tetragonal ZnCd3Se4 [I-42m], neutral missing Zn atom (V(Zn)), Zn-rich by ML-r²SCAN+rVV10 => formation energy E_f 3.86 eV
orthorhombic antiperovskite Ca3GeO [Pnma], neutral missing Ge atom (V(Ge)), Ge-rich by ML-r²SCAN+rVV10 => formation energy E_f 3.82 eV
monoclinic Zn4Gd8Ba5O21 [Cm], neutral missing O atom (V(O)), O-rich by ML-r²SCAN => formation energy E_f 4.89 eV
NaSbS2 [R-3m], neutral S vacancy, S-rich by ML-r²SCAN+rVV10 => formation energy E_f 2.08 eV
monoclinic GaBaSb [C2/c], neutral missing Sb atom (V(Sb)), Sb-rich by ML-r²SCAN+rVV10 => formation energy E_f 2.47 eV
CaB2S4 [Pbcn], neutral S vacancy, S-rich by ML-r²SCAN => formation energy E_f 3.19 eV
α-Li3V2P3O12, neutral missing P atom (Va(P)), P-rich by ML-r²SCAN+U => formation energy E_f 7.10 eV
triclinic In2Si2BHO9 [P-1], neutral missing O atom (V(O)), O-rich by ML-HSE => formation energy E_f 4.20 eV